Properties predicted by machine learning for materials that may not exist:

According to ML-r2SCAN, a film of Lu3Ti on amorphous silica (remark: a learned potential made the glass; this method failed a lab check) has a WF_eff of 3.3 eV.

According to ML-HSE06, the (20-25) surface of LiAl2O4H (R-3m) (from the bulk band edges) has an ionization potential (IP) of 7.5 eV.